A fitted model's guesses for real and hypothetical materials.

| Formula | Theory | Remark | Electron barrier from the first layer into the second [eV] |
|---|---|---|---|
| In0.125Al0.875N/Al0.625Ga0.375N on GaN(10−10) | ML-HSE06 with spin–orbit coupling | this method failed a lab check | 0.12 |
| Al0.875Ga0.125N/In0.125Al0.875N on AlN(0001) | ML-HSE06 with spin–orbit coupling | this method failed a lab check | -0.66 |
| AlAs0.3125P0.6875/GaP0.625Sb0.375 on Zn0.8125Cd0.1875S(110) | ML-HSE06 with spin–orbit coupling | this method failed a lab check | 0.27 |
| ZnTe–Al0.4375In0.5625As heterointerface on a (001) GaSb substrate | ML-HSE06 with spin–orbit coupling | this method failed a lab check | -1.02 |
| Ga0.1875In0.8125As–In0.4375Al0.125Ga0.4375As heterointerface on a (001) In0.375Al0.625As substrate | ML-HSE06 with spin–orbit coupling | this method failed a lab check | 0.32 |
| Ga0.1875In0.8125P–GaSb0.375As0.625 heterointerface on a (001) In0.625Al0.375As substrate | ML-HSE06 with spin–orbit coupling | this method failed a lab check | -0.02 |
| Ga0.4375Al0.5625P–AlP0.375As0.625 heterointerface on a (001) Al0.9375Ga0.0625As0.3125P0.6875 substrate | ML-HSE06 with spin–orbit coupling | this method failed a lab check | -0.06 |
| HgS–InP0.5As0.5 heterointerface on a (001) InP substrate | ML-HSE06 with spin–orbit coupling | this method failed a lab check | 0.69 |
| In0.1875Al0.375Ga0.4375P/AlP on GaAs(001) | ML-HSE06 with spin–orbit coupling | this method failed a lab check | -0.36 |
| Al0.375Ga0.625P0.0625Sb0.9375/In0.9375Al0.0625As on GaAs(001) | ML-HSE06 with spin–orbit coupling | this method failed a lab check | -0.61 |
| AlSb0.5625P0.4375–In0.3125Al0.6875As0.9375P0.0625 heterointerface on a (001) In0.8125Ga0.1875P substrate | ML-HSE06 with spin–orbit coupling | this method failed a lab check | 0.14 |
| In0.25Al0.75Sb/GaAs on InP(001) | ML-HSE06 with spin–orbit coupling | this method failed a lab check | -0.59 |
| Ga0.75In0.25P–CdS heterointerface on a (001) GaAs substrate | ML-HSE06 with spin–orbit coupling | this method failed a lab check | -0.83 |
| Si0.71875Ge0.21875Sn0.0625–Ge0.59375Si0.40625 heterointerface on a (001) Si0.25Ge0.75 substrate | ML-HSE06 with spin–orbit coupling | this method failed a lab check | 0.22 |
| Ga0.125In0.875As–Al0.0625Ga0.9375As0.3125Sb0.6875 heterointerface on a (001) InP substrate | ML-HSE06 with spin–orbit coupling | this method failed a lab check | 0.78 |
| In0.125Ga0.875As0.4375Sb0.5625–Al0.5625In0.4375As heterointerface on a (001) GaAs substrate | ML-HSE06 with spin–orbit coupling | this method failed a lab check | 0.08 |
| CdTe0.75S0.25–MgTe0.875S0.125 heterointerface on a (001) CdS0.25Te0.75 substrate | ML-HSE06 with spin–orbit coupling | this method failed a lab check | 1.19 |
| Ga0.0625In0.9375As–AlAs heterointerface on a (001) GaAs0.5P0.5 substrate | ML-HSE06 with spin–orbit coupling | this method failed a lab check | 0.58 |
| AlP0.0625As0.9375–AlAs heterointerface on a (001) Si0.5Ge0.5 substrate | ML-HSE06 with spin–orbit coupling | this method failed a lab check | 0.02 |
| CdSe–Ga0.875Al0.125Sb heterointerface on a (110) CdSe0.75Te0.25 substrate | ML-HSE06 with spin–orbit coupling | this method failed a lab check | 0.65 |
| GaAs0.0625Sb0.9375/In0.5Al0.3125Ga0.1875P on In0.125Ga0.875P(001) | ML-HSE06 with spin–orbit coupling | this method failed a lab check | 0.14 |
| Ga0.625In0.375As–In0.6875Ga0.3125As0.625Sb0.375 heterointerface on a (001) GaSb substrate | ML-HSE06 with spin–orbit coupling | this method failed a lab check | 0.14 |
| In0.625Al0.375As0.25P0.75–AlSb0.25As0.75 heterointerface on a (110) InP substrate | ML-HSE06 with spin–orbit coupling | this method failed a lab check | 0.27 |
| Ge0.375Si0.625–Ge0.40625Si0.59375 heterointerface on a (001) Si substrate | ML-HSE06 with spin–orbit coupling | this method failed a lab check | 0.01 |
| In0.25Al0.6875Ga0.0625As–AlP0.1875As0.8125 heterointerface on a (001) InP substrate | ML-HSE06 with spin–orbit coupling | this method failed a lab check | -0.26 |
| Sn0.125Si0.875–GaAs heterointerface on a (110) GaAs substrate | ML-HSE06 with spin–orbit coupling | this method failed a lab check | 0.29 |
| In0.125Ga0.875As0.875P0.125–In0.5625Al0.1875Ga0.25As0.8125P0.1875 heterointerface on a (001) GaAs substrate | ML-HSE06 with spin–orbit coupling | this method failed a lab check | -0.08 |
| Cd0.3125Zn0.6875S–In0.125Ga0.875As0.1875Sb0.8125 heterointerface on a (110) Ge substrate | ML-HSE06 with spin–orbit coupling | this method failed a lab check | 0.01 |
| InP0.375Sb0.625–GaSb0.375As0.625 heterointerface on a (110) GaP0.4375Sb0.5625 substrate | ML-HSE06 with spin–orbit coupling | this method failed a lab check | 0.19 |
| Ga0.625In0.375P–Mg0.4375Zn0.5625Se heterointerface on a (001) InSb substrate | ML-HSE06 with spin–orbit coupling | this method failed a lab check | 0.55 |
| Hg0.5625Zn0.1875Cd0.25Te–CdTe0.4375Se0.5625 heterointerface on a (001) Zn0.0625Mg0.9375Te substrate | ML-HSE06 with spin–orbit coupling | this method failed a lab check | 0.23 |
| GaAs–Al0.125In0.875P heterointerface on a (001) In0.125Ga0.875As substrate | ML-HSE06 with spin–orbit coupling | this method failed a lab check | 0.08 |